Neither calculated nor measured, every value below is a machine-learned model's estimate of what the named method would find. Some random noise has been added.

The ML-predicted r2SCAN functional places the segregation energy (dopant energy at the best interface site minus that inside the semiconductor) for substitutional Se on the Si site at an interface site in the Mo3Ge (A15)/SiGe(110) stack (remark: an idealized interface) at about -1.8 eV.
For the dopant segregation energy (best interface site relative to the semiconductor interior, negative if the interface is preferred) of interstitial W at an interface site in the NiSi2/Si(110) stack (remark: an idealized interface), ML-predicted r2SCAN yields -2.7 eV.
[ML-predicted HSE06] The complex binding energy (sum of the two neutral formation energies minus that of the neutral pair) for θ-Al2O3 containing interstitial Cr and an extra Sc atom between lattice sites as nearest neighbours is 0.8 eV.
The ML-predicted r2SCAN dopant segregation energy for S on the Si sublattice sitting between the Ti2AlN film and the Si(110) surface (remark: an idealized interface) is -3.33 eV.
Entry for one Ru atom in place of a host Ge atom directly beside an extra C atom between lattice sites in SiGe (F-43m): ML-predicted HSE06 pair binding energy (neutral charge states, negative if unbound) = 1.33 eV.
ML-predicted r2SCAN segregation energy (best interface site versus semiconductor bulk, negative values favour pile-up) for an extra F atom between lattice sites at an interface site in the Zr2Si (relaxed from COD 2310931)/SiGe(110) stack (remark: an idealized interface): -1.26 eV.
ML-predicted r2SCAN | one Ru atom in an interstitial position at the ScNiSi/Si(001) interface (remark: an idealized interface) | interface segregation energy (lowest-energy interface site minus semiconductor bulk site) | -2.00 eV
Checked the ML-predicted r2SCAN interfacial dopant segregation energy for an interface between amorphous Ga2O3 and Si(001) containing a single Pd interstitial (remark: an idealized interface; a learned potential made the glass) and got -0.7 eV.
For reference, the ML-predicted HSE06 pair stabilization energy (energy saved by combining two neutral defects into a neutral complex) for HfO2 (P21/c) with Te substituting for O sitting right next to an extra C atom between lattice sites is 0.1 eV.
If you need the pair binding strength (energy by which the neutral pair lies below its separate neutral constituents) for a complex of the Na-on-Si substitution and Co substituting for Ge at nearest-neighbour separation in SiGe, ordered as zinc blende (the real alloy is random), ML-predicted HSE06 gives about 1.3 eV.
For a vacancy with two Sb and two B on neighbouring lattice sites in Si (Fd-3m), we find the ML-predicted HSE06 total neutral-cluster binding energy to be 4.7 eV.
The ML-predicted r2SCAN functional places the segregation energy (final minus initial energy as the dopant leaves the semiconductor interior for the best interface site) for the Co interstitial at the Ge(110) face beneath a layer of Sb (arsenic type) (remark: an idealized interface) at about -1.23 eV.
